{"compound": "Mg5PN5", "space_group": "Pbcm", "method": "ML-r²SCAN", "r2SCAN-BTE orientationally averaged lattice thermal conductivity at 300 K in the isotopically pure limit [W m⁻¹ K⁻¹]": 8.7}
{"compound": "melt-quenched amorphous B-Al-H (45 at.% Al and 3 at.% H, balance B, 2.531 g/cc)", "method": "ML-r²SCAN+rVV10", "remark": "a learned potential made the glass", "formation energy relative to the pure elements [eV atom⁻¹]": 0.16}
{"compound": "KBi(SO4)F2", "space_group": "P2_12_12_1", "method": "ML-r²SCAN", "static εr": 13.5}
{"compound": "Hf3Cu5(112) surface", "space_group": "P4/mmm", "method": "ML-r²SCAN", "surface formation energy [J/m^2]": 2.03}
{"compound": "Ta6Ti2Zn4Co3Rh9", "space_group": "P4/mmm", "method": "ML-r²SCAN", "B0 [GPa]": 216}
{"compound": "BiMn4Se8", "space_group": "R-3m", "method": "ML-r²SCAN+rVV10", "plasma frequency [eV]": 2.07}
{"compound": "CdMoSeO7", "space_group": "C2/m", "method": "ML-HSE", "remark": "without LO-TO splitting", "maximum zone-center phonon frequency (no LO-TO splitting) [cm⁻¹]": 988}
{"compound": "Co3Ga16", "space_group": "Ccce", "method": "ML-r²SCAN", "rigidity modulus [GPa]": 47.9}